According to ML-DFT-HSE06, an I_i center in AcOI (space group Imm2, no. 44) (remark: further charges may be stable) has a transition level above valence band (+1/0) of 1.8 eV.
At the ML-DFT-r2SCAN level, a (100) slab of MgMo2Ge2 (magnesium molybdenum germanide) (space group P2/c, no. 13) shows a work function of 3.9 eV.
At the ML-DFT-r2SCAN level, a Nb5GeSb3(0001) slab (space group P6_3/mcm, no. 193) shows a surface energy of 1.3 J/m².
At the ML-r2SCAN with HSE06 band edges level, the HfNi2Ga–AlGaAs2(001) interface (remark: this method failed a lab check) shows an electron barrier of 0.8 eV.
According to ML-GW (G0W0@r2SCAN), ZnBeS2 (zinc beryllium sulfide) (space group I-42d, no. 122) has a predicted band gap of 4.8 eV.
According to an ML model of a learned potential, a-Te-As-Sb-Si-Se (24 at.% As, 24 at.% Sb, 13 at.% Si and 7 at.% Se, balance Te) has a density of 5.1 g/cm³.
According to ML-r2SCAN and r2SCAN+rVV10, Cd30TiSe32 (cadmium titanium selenide) (space group P-43m, no. 215) has a static dielectric constant of 10.
At the ML-DFT-r2SCAN level, Ru3Bi on amorphous HfSiO4 (remark: a learned potential made the glass; this method failed a lab check) shows an effective work function of 4.4 eV.
According to ML-DFT-r2SCAN, SrGa2Re2As2S6 (space group P2_13, no. 198) has a formation energy of -0.8 eV per atom.
At the ML-r2SCAN+rVV10 level, Rh2YSb2 (rhodium yttrium antimonide) (space group Pnnm, no. 58) shows a bulk modulus of 129 GPa.
At the ML-r2SCAN with hybrid band edges level, amorphous Al1O1.29N0.14 on 4H-SiC (remark: a learned potential made the glass; this method failed a lab check) shows an electron barrier of 0.8 eV.
At the ML-DFT-r2SCAN level, the (221) surface of Ca3Ti2O7 (space group Cmcm) (from the bulk band edges) shows an ionization energy of 6.1 eV.
At the ML-r2SCAN+rVV10 level, amorphous Sb75Zn25 oxide (remark: a learned potential made the glass) shows a density of 5.9 g/cm³.
According to ML-r2SCAN+rVV10, ordered In0.75Al0.25Bi (space group I-42m, no. 121) has a bulk modulus of 39 GPa.
According to ML-r2SCAN+rVV10, gallium germanium telluride (0001) (R-3m) covered by platinum disulfide (0001) (P-3m1) (remark: this method failed a lab check) has a work of separation of 0.3 J/m².
According to ML-r2SCAN+U, Gd3AuO6 (gadolinium gold oxide) (space group Cmmm, no. 65) has a bulk modulus of 145 GPa.